Q: What does ML-r2SCAN give for the Au_Cu + Cu_Au antisite pair in Be4Zn6CuAg5Au (space group P6_3/mmc, #194) (charge: 0)?
A: The energy to exchange two nearby atoms is -0.09 eV.